Rough figures, taken from calculations and perturbed at random.

If you need the unrelaxed W$_{sep}$ for the interface between Fe$_3$Re and ZrO$_2$ (remark: a learned potential made the glass), approximate r2SCAN gives 2.52 J m⁻².
With approximate r2SCAN, the highest saddle-point energy for solute jumps for Ga migration by the vacancy mechanism in Ag (Fm-3m, fcc, on Ag's site, paired with a vacancy of Ag) is about 0.1 eV.
Here the (0/+2) CTL above the VBM for the (C$_\text{O}$–Mg$_\text{Zr}$) defect complex in m-zirconia is given by approximate PBE0 as about 3.6 eV.
If you need the complex binding energy for neutral defects (> 0 is attractive) for the (As$_\text{Si}$–C$_\text{O}$) defect complex in alpha-quartz silica (remark: As_Si–C_O can rearrange into a lower defect), approximate HSE06 gives about 3.7 eV.
Within approximate r2SCAN, the (+3/+4) CTL above the VBM for C on O's site next to interstitial F in monoclinic HfO2 (P21/c) (remark: C_O–F_i(+4) can rearrange into a lower defect; C_O–F_i(+3) can rearrange into a lower defect; C_O–F_i can rearrange into a lower defect) comes to about 1.80 eV.
The predicted (-4/-3) CTL below the CBM for the (Be$_\text{Al}$–V$_\text{Al}$) defect complex in aluminum nitride (remark: Be_Al–v_Al(-4) may not be converged; Be_Al–v_Al can rearrange into a lower defect), using approximate HSE06, is about 1.71 eV.
As for vacancy-mediated Ga diffusion on the Sc sublattice in scandium oxide (Ia$\bar{3}$, cubic, bixbyite, 3- charge state), the E$_{mig}$ for 3D diffusion with approximate r2SCAN comes out at 1.86 eV.
If you need the complex binding energy for neutral defects (> 0 is attractive) for Te on As's site next to Te on As's site in zinc-blende AlAs (F-43m) (remark: the host may rearrange around Te_As–Te_As(0)), approximate HSE06 gives about -0.1 eV.
The table lists the approximate HSE06 ΔE$_m$ ([0 1 0] direction) for migration of the Ta interstitial in IGZO (P2/m, monoclinic, ordered crystalline, 5+ charge state) (remark: The r2SCAN search in the smaller supercell gave a path whose top lies 0.4 eV above this path's highest saddle in that same cell; In r2SCAN a form with the displaced host atom further from the guest, or the host further rearranged, lies up to 1.2 eV below the lowest compact form) as about 1.83 eV.
[approximate HSE06] The (-1/+1) CTL below the CBM for F on O's site in θ-Al2O3 (C2/m) is about 0.88 eV.
Question: For the (Sn$_\text{In}$–V$_\text{Ga}$) defect complex in IGZO (P2/m, monoclinic, an ordered alloy) (remark: Sn_In–v_Ga(+2) can rearrange into a lower defect; the host may rearrange around Sn_In–v_Ga(+2); the host may rearrange around Sn_In–v_Ga(+1)), what is the (+1/+2) CTL above the VBM in approximate HSE06? Answer: 0.79 eV.
Result for an orthorhombic CaZrO$_3$(010)/defect chalcopyrite ZnIn$_2$Se$_4$(100) junction, approximate r2SCAN+rVV10 with HSE06 band edges level, VBO (film relative to the substrate): about -1.18 eV.
